Surrogate-model predictions

zinc-blende InP (F-43m), Ge on In's site next to In on P's site by surrogate HSE06 -> binding energy (positive if they attract) (between neutral defects) 1.52 eV
diamond (carbon), Al on a lattice site complexed with Ti on a lattice site by ML-estimated HSE06 -> binding energy (positive if they attract) (Al_C(-1) + Ti_C(0) → Al_C–Ti_C(-1)) -1.38 eV
IGZO (InGaZnO4) (P2/m, No. 10), Ge at the Ga position complexed with La at the Zn position, an ordered alloy by surrogate HSE06 -> binding energy (positive if they attract) (Ge_Ga(+1) + La_Zn(+1) → Ge_Ga–La_Zn(+2)) -0.24 eV
ferroelectric orthorhombic hafnia, Nb at the Hf position complexed with H at an interstitial site by estimated HSE06 -> binding energy (positive if they attract) (Nb_Hf(+1) + H_i(-1) → Nb_Hf–H_i(0)) 0.69 eV
gallium arsenide (GaAs), Na at the Ga position complexed with vanadium at an interstitial site by surrogate HSE06 -> binding energy (positive if they attract) (Na_Ga(-2) + vanadium_i(+2) → Na_Ga–vanadium_i(0)) 1.59 eV
cubic cerium dioxide, Ag at the Ce position complexed with Mg at the Ce position by estimated HSE06 -> binding energy (positive if they attract) (Ag_Ce(-3) + Mg_Ce(-2) → Ag_Ce–Mg_Ce(-5)) -0.31 eV
zinc oxide (ZnO), Li at the Zn position complexed with Te at the O position by ML-estimated HSE06 -> binding energy (positive if they attract) (between neutral defects) 1.65 eV
HfSiO4 (I41/amd), O on Hf's site next to Sr on Si's site by ML-predicted HSE06 -> binding energy (positive if they attract) (Fermi level at the conduction band's bottom) -0.6 eV
bixbyite In2O3 (Ia-3), K on In's site next to interstitial Cr by ML-HSE06 -> binding energy (positive if they attract) (between neutral defects) 4.9 eV
sinoite (disilicon dinitride oxide), Nb at the Si position complexed with C at an interstitial site by ML-HSE06 -> binding energy (positive if they attract) (Fermi level at the valence band's top) -1.1 eV
tetragonal SrTiO3 (I4/mcm), Se on O's site next to a vacancy of Sr by surrogate HSE06 -> binding energy (positive if they attract) (Se_O(+2) + v_Sr(-2) → Se_O–v_Sr(0)) 1.12 eV
silicon (Si), Cl at an interstitial site complexed with Li at an interstitial site by surrogate HSE06 -> binding energy (positive if they attract) (Fermi level at mid-gap) -0.04 eV